Machine-learning estimates, not calculations

compound & theory & work of separation W_sep [J/m^2] \\
\hline
rhombohedral CaPtF6(01-12)/tetragonal AgAlSe2(103) interface & ML-estimated r2SCAN+rVV10 & 0.6 \\
anti-Ruddlesden-Popper Ca4P2O(001)/rhombohedral Bi2Te3(0001) interface & ML-estimated r2SCAN+rVV10 & 0.5 \\